Machine-learning estimates, not calculations

estimated r2SCAN+rVV10 predicts that a copper aluminum disulfide (101)/germanium (110) junction has a work of separation of 0.96 J m⁻².

estimated r2SCAN+rVV10 gives a titanium cobalt antimonide (110)/InGaO3 (11-20) junction a work of separation of 2.28 J m⁻².

estimated r2SCAN+rVV10 predicts that P63/mmc NiAs(10-11) on P42/nmc ZrO2(001) (remark: this method failed a lab check: work of separation) has a work of separation of 0.89 J m⁻².

estimated r2SCAN+rVV10 gives a Mn2Au (001)/YAg (100) junction a work of separation of 2.87 J m⁻².